ZrPd3/AlGaN2(10-10) Schottky contact | ML-r2SCAN with HSE06 band edges (remark: this method failed a lab check) | electron barrier 1.83 eV
VIr3 on β-Ga2O3(-201) | ML-r2SCAN with HSE06 band edges (remark: this method failed a lab check) | electron barrier 0.39 eV
PdSn4/c-BN(001) Schottky contact | ML-r2SCAN with HSE06 band edges (remark: this method failed a lab check) | electron barrier 3.27 eV
Ni/β-Ga2O3(-201) Schottky contact | ML-r2SCAN with HSE06 band edges (remark: this method failed a lab check) | electron barrier 0.78 eV
HfGa3/Si(100) Schottky contact, with segregated Te | ML-r2SCAN with HSE06 band edges (remark: this method failed a lab check) | electron barrier 0.26 eV
ZrAs on AlGaAs2(001) | ML-r2SCAN with HSE06 band edges (remark: this method failed a lab check) | electron barrier 0.97 eV
MgGa2/6H-SiC(000-1) Schottky contact | ML-r2SCAN with HSE06 band edges (remark: this method failed a lab check) | electron barrier 1.52 eV
YIn3/Si(110) Schottky contact, with segregated Pt | ML-r2SCAN with HSE06 band edges (remark: this method failed a lab check) | electron barrier 0.55 eV
Ru/diamond(100) Schottky contact | ML-r2SCAN with HSE06 band edges (remark: this method failed a lab check) | electron barrier 4.39 eV
Dy/ZnO(000-1) Schottky contact | ML-r2SCAN with HSE06 band edges (remark: this method failed a lab check; 4f levels left out) | electron barrier -0.11 eV
RhAs/GaN(000-1) Schottky contact | ML-r2SCAN with HSE06 band edges (remark: this method failed a lab check) | electron barrier 1.46 eV
Ta5B6/GaN(0001) Schottky contact | ML-r2SCAN with HSE06 band edges (remark: this method failed a lab check) | electron barrier 1.22 eV